Machine-learning estimates, not calculations

bixbyite In2O3, single Si atom replacing In in the first coordination shell of Cd at a site normally held by In | ML-estimated HSE06 | E_B (neutral) 2.49 eV
monoclinic Ga2O3, interstitial Cu next to interstitial Mn | ML-estimated HSE06 | binding energy for Cu_i(+1) + Mn_i(+2) → Cu_i–Mn_i(+3) -0.41 eV
β-Si3N4, Nb on Si's site next to O on N's site | ML-HSE06 | binding energy (positive if they attract) (Nb_Si(-1) + O_N(-3) → Nb_Si–O_N(-4)) 0.95 eV
4H-SiC (space group P63mc), Na replacing a C atom paired with an O_i interstitial | ML-estimated HSE06 | binding energy (Fermi level at the conduction band's bottom) 0.06 eV
diamond-cubic Ge (space group Fd-3m), nearest-neighbour configuration of an interstitial Li atom and the O_Ge substitutional defect | estimated HSE06 | binding energy (positive if they attract) (O_Ge(-1) + Li_i(+1) → O_Ge–Li_i(0)) 1.1 eV
molybdenite (MoS2) (space group P63/mmc), Te_S-Li_i pair | surrogate HSE06 | binding energy (positive if they attract) (Fermi level at mid-gap) 0 eV
HfZrO4 (space group Pc), N substituting for O next to a missing Hf atom, an ordered alloy | ML-predicted HSE06 | stabilization energy of the pair in N_O(-1) + v_Hf(-1) → N_O–v_Hf(-2) 2.58 eV
zinc-blende GaAs, complex of substitutional W on the Ga sublattice and interstitial K | ML-HSE06 | neutral-state association energy 0.63 eV